These calculated values have been blurred a little, so none is exact

When the (Fᵢ–Ba_Hf) defect complex in monoclinic hafnium oxide is calculated with approximate hybrid DFT (HSE06) (remark: Ba_Hf–F_i can rearrange into a lower defect), the trap level E_t − E_v (0/-) is 0.29 eV.